Surrogate-model predictions

With ML-r2SCAN+rVV10, we obtain for a LaGaO3(001) [Pnma]/LaScO3(100) [Pnma] stack a work of separation of 2.87 J m-2.
Calculations on a Cu3Al(100) [Pmmn]/YIr2(111) [Fd-3m] stack with ML-r2SCAN+rVV10 yield a work of separation of 3.31 J m-2.
Calculations on P-6m2 TaN(10-11) on F-43m ZnS(100) with ML-r2SCAN+rVV10 (remark: this method failed a lab check: work of separation) yield a work of separation of 2.65 J m-2.
With ML-r2SCAN+rVV10, we obtain for a Ru(10-11) [P6_3/mmc]/W5Si3(100) [I4/mcm] stack a work of separation of 3.91 J m-2.